Estimates for ideal, clean interfaces

compound	functional	remark	work of separation (WoS) [J/m²]
tetragonal Mo$_{3}$B$_{2}$(110)/tetragonal ThOTe(001) interface	estimated r²SCAN+rVV10	this method failed a lab check: work of separation	1.4
bcc Cr(110)/SiC(110) (F$\bar{4}$3m) interface	estimated r²SCAN+rVV10	this method failed a lab check: work of separation	4.6
hexagonal AlB$_{2}$(0001)/rhombohedral RbSmS$_{2}$(0001) interface	estimated r²SCAN+rVV10	this method failed a lab check: work of separation	0.3
trigonal Ti$_{3}$O(10$\bar{1}$0)/CsCl-type PrHg(100) interface	estimated r²SCAN+rVV10	-	2.5
Pnnm NiSb2(110) on Fm-3m LaH2(110)	estimated r²SCAN+rVV10	-	1.6
tetragonal Co$_{2}$B(101)/orthorhombic Cr$_{3}$C$_{2}$(001) interface	estimated r²SCAN+rVV10	-	4.7
orthorhombic Pb$_{2}$OClF(010)/cubic Si(100) interface	estimated r²SCAN+rVV10	-	0.7
rock-salt NdS(100)/cubic AlP(100) interface	estimated r²SCAN+rVV10	this method failed a lab check: work of separation	1.5
P6/mmm ZrB2(11-20) on Fd-3m MgCu2(100)	estimated r²SCAN+rVV10	-	3.2
I4/m Ti5Te4(110) on P4/mbm Mo3B2(110)	estimated r²SCAN+rVV10	-	2.2
hexagonal PbI$_{2}$(0001) [4H polytype]/rhombohedral Bi$_{2}$Te$_{3}$(0001) interface	estimated r²SCAN+rVV10	-	0.2
F-43m ThNiSn(110) on Fm-3m CaO(100)	estimated r²SCAN+rVV10	-	1.1